Estimates from a network trained on simulations for known or invented materials.

[ML-DFT (r2SCAN)] BaMnAsF7 in #152: rate of change of the band gap with pressure = -8 meV/GPa
[ML-DFT (r2SCAN)] CeRhAl in P-62m: longitudinal sound velocity = 4.46 km s⁻¹